Within ML-r2SCAN+rVV10, the As(0001)–PdSe2 monolayer interface is found to have a work of separation without relaxation of 0.30 J m-2.

Within ML-DFT-HSE06, ThZr2N4 [Pnma, #62] is found to have a predicted electronic band gap of 1.13 eV.

BaCu9Si4 [I4/mcm, #140] was studied in ML-DFT-r2SCAN, where its resistivity ρ at 300 K equals 18.9 μΩ·cm.

Within ML-r2SCAN+rVV10 with HSE06 band edges, TiAl(101) on top of thortveitite-structured Y2Si2O7(110) is found to have a barrier height ΦBn of 1.82 eV.

Within ML-RPBE, the (01-12) surface of Mg2Ni3P [R-3m] is found to have a RPBE adsorption energy of CO of -1.74 eV.

Within ML-r2SCAN+rVV10, the (001) face of SrSi2O5 [Pnma, #62] is found to have a surface formation energy of 0.70 J m-2.

Within ML-DFT-r2SCAN, La3(BO3)S3 [P-1] is found to have a ΔEf of -2.93 eV atom⁻¹.

Ba2Fe2(NO4)3F2 [P-1, #2] was studied in ML-r2SCAN+U, where its me* equals 15.7 m₀.